Estimates, from a fitted model

ML-estimated band gap E_g [eV]:
In0.95Au0.05Hg7S6Cl5 | 2.44
EuCu0.5Ag1.5SiS4 | 2.38
Na0.85Ag0.15Zn4As3 | 1.01
ZrNiS4 | 0.93
Sc0.09Ga0.91N | 3.45
Si4BaS9 | 3.84
La3Zn0.85Hg0.15AlS7 | 2.95
Hg2SiSe4 | 1.61